Machine-learning estimates, not calculations

Zn(0001) on LaPO4(010) (monazite structure) was studied in ML-r2SCAN+rVV10 (remark: this method failed a lab check: a work of adhesion's change between two substrates), where its work of separation equals 0.38 J/m².
cubic CoSi₂(111) deposited on trigonal BaMg₂Sb₂(0001) was studied in ML-r2SCAN+rVV10 (remark: this method failed a lab check: work of separation), where its work of separation equals 1.17 J/m².
a Pt(111)/orthorhombic perovskite-structured CaZrO₃(001) stack was studied in ML-r2SCAN+rVV10 (remark: this method failed a lab check: a work of adhesion's change between two substrates), where its work of separation equals 1.41 J/m².
Immm V3B4(110) on Fm-3m PbTe(100) was studied in ML-r2SCAN+rVV10 (remark: this method failed a lab check: work of separation), where its work of separation equals 1.44 J/m².
hexagonal Mo₂GaC(0001) deposited on pyrite-type RuTe₂(111) was studied in ML-r2SCAN+rVV10 (remark: this method failed a lab check: work of separation), where its work of separation equals 3.03 J/m².
Within ML-r2SCAN+rVV10, tetragonal YSi₂(001) deposited on cubic GaAs(110) (remark: this method failed a lab check: work of separation) is found to have a work of separation of 0.9 J/m².
α-Ga(001) deposited on rhombohedral Sr₂NI(112̄0) was studied in ML-r2SCAN+rVV10 (remark: this method failed a lab check: work of separation), where its work of separation equals 1.1 J/m².
rhombohedral BaSnF₆(011̄2) deposited on rhombohedral LaSb₅O₁₂(101̄4) was studied in ML-r2SCAN+rVV10, where its work of separation equals 0.74 J/m².